Estimated by a model fitted to DFT

compound	symmetry	system	theory	remark	result
diamond	-	Na interstitial next to Sn occupying one C site	estimated HSE06	-	reaction energy gain for Sn_C(0) + Na_i(+1) → Sn_C–Na_i(+1) 0.03 eV
monoclinic HfO2	-	N on O's site next to Re on Hf's site	surrogate HSE06	shallow levels aren't counted	thermodynamic charge transition level (-2/-3) from the valence band 5.47 eV
rutile TiO2	-	Co in interstitial configuration in the +1 charge state	ML-HSE06	-	migration energy 0.81 eV
monoclinic ZrO2	-	Ni on Zr's site next to Se on O's site	surrogate HSE06	-	binding energy (attraction positive) for Ni_Zr(-3) + Se_O(0) → Ni_Zr–Se_O(-3) 1.12 eV
rock-salt MgO	-	Na substituting for Mg and Sb on the Mg sublattice side by side	ML-HSE06	-	binding energy (positive if they attract) (between neutral defects) 5.69 eV
4H-SiC	-	nearest-neighbour pair of Ta substituting for C and the C monovacancy	estimated HSE06	shallow levels aren't counted	+1/0 charge-state transition energy above the VBM 1.84 eV
α-Al2O3	-	Ag_Al-Se_O complex	ML-estimated HSE06	shallow levels aren't counted	+1/0 charge-state transition energy above the VBM 1.7 eV
bixbyite In2O3	-	complex of the In vacancy and Ca occupying one In site at nearest-neighbour separation	ML-HSE06	shallow levels aren't counted	E(+2/+1) − E_VBM 0.38 eV
wurtzite GaN	P6_3mc	Ni at an interstitial site next to vanadium at an interstitial site	surrogate hybrid DFT (HSE06)	-	binding energy (positive if they attract) (Fermi level at mid-gap) 0.17 eV
2H-WS2	P63/mmc	complex of Al at a W site and a vacant W site	ML-predicted HSE06	-	binding energy (positive if they attract) (between neutral defects) 1.03 eV
w-AlN	-	extra, interstitial K atom beside a W_Al substitution	ML-HSE06	-	binding energy of the neutral pair 1.97 eV
silicon	-	Nb occupying one Si site with Se substituting for Si as its nearest neighbour	ML-HSE06	shallow levels aren't counted	+1/0 level, VBM-referenced 0.86 eV